Estimated by a model fitted to DFT

With estimated r2SCAN+rVV10, we obtain for R-3m MoB2(10-14) on P63/mmc Os(0001) a separation work of 4.37 J/m^2.
Calculations on lanthanum(111) on a FeB-type titanium monosilicide (210) substrate with estimated r2SCAN+rVV10 (remark: this method has passed no lab check, and failed one on pairs that react) yield an ideal work of separation (W_sep) of 2.33 J/m^2.
With estimated r2SCAN+rVV10, we obtain for the trigonal Ni2In3(0001)/trigonal Co2AlSi2(0001) interface a separation work of 2.03 J/m^2.
With estimated r2SCAN+rVV10, we obtain for Cu3Au(111) on a silica(0001) (quartz type) substrate (remark: this method failed a lab check: a work of adhesion's change between two substrates) an ideal work of separation (W_sep) of 0.45 J/m^2.
Calculations on the hexagonal boron nitride (0001)/cubic strontium titanate (110) interface with estimated r2SCAN+rVV10 yield a separation work of 0.32 J/m^2.
Calculations on the α-Pa(110)/orthorhombic dimolybdenum carbide (010) interface with estimated r2SCAN+rVV10 yield a separation work of 4.86 J/m^2.
Calculations on the tetragonal titanium aluminide (110)/cubic silicon(110) interface with estimated r2SCAN+rVV10 (remark: this method failed a lab check: work of separation) yield a separation work of 2.81 J/m^2.
Calculations on the tetragonal tantalum arsenide (001)/cubic PtAl(100) interface with estimated r2SCAN+rVV10 yield a separation work of 4.15 J/m^2.
With estimated r2SCAN+rVV10, we obtain for the tetragonal Pd4Se(100)/orthorhombic cobalt digermanide (201) interface a separation work of 3.29 J/m^2.
Calculations on the L21 Co2FeAl(111)/orthorhombic indium monosulfide (010) interface with estimated r2SCAN+rVV10 (remark: this method failed a lab check: work of separation) yield a separation work of 2.7 J/m^2.
Calculations on the hexagonal zirconium diboride (11-20)/monoclinic ScAl3N4(010) [wurtzite (11-20)] interface with estimated r2SCAN+rVV10 (remark: this method failed a lab check: work of separation) yield a separation work of 2.57 J/m^2.
With estimated r2SCAN+rVV10, we obtain for the tetragonal germanium dioxide (100)/cubic indium arsenide (100) interface a separation work of 0.66 J/m^2.
With estimated r2SCAN+rVV10, we obtain for the hexagonal hafnium diboride (10-11)/orthorhombic hafnium monosilicide (110) interface a separation work of 2.94 J/m^2.
With estimated r2SCAN+rVV10, we obtain for Ni(111) on BiOCl(001) (matlockite structure) (remark: this method failed a lab check: a work of adhesion's change between two substrates) an ideal work of separation (W_sep) of 0.52 J/m^2.
With estimated r2SCAN+rVV10, we obtain for the fcc cobalt(111)/cubic yttrium dihydride (111) interface a separation work of 2.39 J/m^2.
With estimated r2SCAN+rVV10, we obtain for Fm-3m Pd(100) on P-6m2 WN(0001) a separation work of 5.3 J/m^2.
Calculations on the cubic titanium nitride (100)/trigonal Ge2As2Te5(0001) interface with estimated r2SCAN+rVV10 (remark: this method failed a lab check: work of separation) yield a separation work of 0.71 J/m^2.
Calculations on Cr(110) on LaGaO3(100) (orthorhombic perovskite structure) with estimated r2SCAN+rVV10 (remark: this method failed a lab check: a work of adhesion's change between two substrates) yield an ideal work of separation (W_sep) of 2.47 J/m^2.
With estimated r2SCAN+rVV10, we obtain for CuZn(110) on an orthorhombic perovskite-type lanthanum gallate (010) substrate (remark: this method failed a lab check: a work of adhesion's change between two substrates) an ideal work of separation (W_sep) of 1.77 J/m^2.
Calculations on the CsCl-type SmRh(111)/monoclinic Pt3Si(11-1) interface with estimated r2SCAN+rVV10 yield a separation work of 3.55 J/m^2.
Calculations on P63/mmc Co(0001) on R-3m PtCoO2(11-20) with estimated r2SCAN+rVV10 yield a separation work of 3.08 J/m^2.
With estimated r2SCAN+rVV10, we obtain for the hexagonal cobalt(0001)/orthorhombic RuGa2(001) interface (remark: this method failed a lab check: work of separation) a separation work of 3.66 J/m^2.
Calculations on P21212 Pd7Se4(010) on P2/c ScNbO4(010) with estimated r2SCAN+rVV10 (remark: this method failed a lab check: work of separation) yield a separation work of 0.76 J/m^2.
Calculations on I4/mmm K2HgO2(001) on Fm-3m CaTe(100) with estimated r2SCAN+rVV10 yield a separation work of 0.22 J/m^2.
Calculations on P6/mmm TaB2(10-11) on Fm-3m KCl(100) with estimated r2SCAN+rVV10 (remark: this method failed a lab check: work of separation) yield a separation work of 0.51 J/m^2.
Calculations on the rhombohedral cadmium cyanamide (01-12)/trigonal SrMg2N2(10-11) interface with estimated r2SCAN+rVV10 yield a separation work of 0.93 J/m^2.
With estimated r2SCAN+rVV10, we obtain for Pm-3m TaIr3(100) on R-3m NaTmS2(10-14) (remark: this method failed a lab check: work of separation) a separation work of 2.33 J/m^2.
With estimated r2SCAN+rVV10, we obtain for osmium(0001) on an orthorhombic perovskite-type lanthanum gallate (100) substrate (remark: this method failed a lab check: a work of adhesion's change between two substrates) an ideal work of separation (W_sep) of 1.6 J/m^2.
Calculations on P63/mmc AlTi4N3(0001) on Pm-3m PrCd(111) with estimated r2SCAN+rVV10 yield a separation work of 2.64 J/m^2.
Calculations on the orthorhombic dimolybdenum carbide (111)/cubic indium antimonide (110) interface with estimated r2SCAN+rVV10 (remark: this method failed a lab check: work of separation) yield a separation work of 2.22 J/m^2.
Calculations on Pt3Sn(111) on a rhombohedral trifluoride-type aluminum fluoride (11−20) substrate with estimated r2SCAN+rVV10 (remark: this method failed a lab check: a work of adhesion's change between two substrates) yield an ideal work of separation (W_sep) of 0.33 J/m^2.
Calculations on the hexagonal vanadium aluminum carbide (10-10)/proustite silver thioarsenite (11-20) interface with estimated r2SCAN+rVV10 (remark: this method failed a lab check: work of separation) yield a separation work of 1.41 J/m^2.